# Machine-learning estimates for real and hypothetical materials (not simulated directly)

1. Br6 Na2 Sn1 (Fm$\bar{3}$m, cubic): ML-r²SCAN+rVV10 electron DOS mass m$_{de}$ 0.43 m0
2. F6 Mn1 Ra1 (R$\bar{3}$m, rhombohedral): ML-r²SCAN+U electron DOS mass m$_{de}$ 6.8 m0
3. CsIn2NpBr6 (R3): ML-r²SCAN+rVV10 electron DOS mass m$_{de}$ 17.8 m0
4. Cd2 Cr1 Mn1 O6 (R$\bar{3}$, rhombohedral): ML-r²SCAN+U electron DOS mass m$_{de}$ 2.8 m0
5. Y2TiMnO6 (P21/c): ML-r²SCAN+U electron DOS mass m$_{de}$ 4.9 m0
6. Rb2TlSbCl6 (R3): ML-r²SCAN+rVV10 electron DOS mass m$_{de}$ 2.26 m0
7. C$_{4}$H$_{12}$InLi (P2$_{1}$/c, monoclinic): ML-r²SCAN+rVV10 electron DOS mass m$_{de}$ 1.13 m0
8. Ca$_{3}$TiSiH$_{15}$C$_{19}$O$_{9}$ (C2/c, monoclinic): ML-r²SCAN+rVV10 electron DOS mass m$_{de}$ 9.3 m0